Within ML-r²SCAN shifted to the HSE06 gap, CaHAsO4 in P1 is found to have a constringence of 56.5.